Output of a DFT surrogate for real and hypothetical materials (not calculations).

With ML-r2SCAN+rVV10, we obtain for InErF6 [R-3] (remark: 4f levels left out) a predicted energy band gap of 6.58 eV.
With ML-r2SCAN+rVV10, we obtain for rhombohedral AgYSe2 [R3m] a predicted energy band gap of 1.72 eV.
Calculations on trigonal ScHfN [P-3m1] with ML-r²SCAN yield a predicted energy band gap of 0.00 eV.
Calculations on tetragonal MgZr2Rh3 [P4/mmm] with ML-r²SCAN yield a predicted energy band gap of 0.00 eV.
With ML-r²SCAN, we obtain for BaBe4O5 [P21/c] a predicted energy band gap of 5.38 eV.
Calculations on triclinic Pt13Mg2 [P-1] with ML-r²SCAN yield a predicted energy band gap of 0.00 eV.
With ML-r2SCAN+rVV10, we obtain for monoclinic GaICl6 [P2_1] a predicted energy band gap of 2.40 eV.
Calculations on orthorhombic CaYAlBr8 [Pmc2_1] with ML-r2SCAN+rVV10 yield a predicted energy band gap of 4.14 eV.
With ML-r2SCAN+rVV10, we obtain for orthorhombic In2Ag4GeBiSe7 [Pca2_1] a predicted energy band gap of 0.00 eV.
With ML-r2SCAN+rVV10, we obtain for tetragonal AuCl [I4_1/amd] a predicted energy band gap of 1.56 eV.
With ML-r²SCAN, we obtain for Cd2AlTaS6 [R-3] a predicted energy band gap of 0.94 eV.
Calculations on tetragonal GeTePd3 [P-4m2] with ML-r²SCAN yield a predicted energy band gap of 0.00 eV.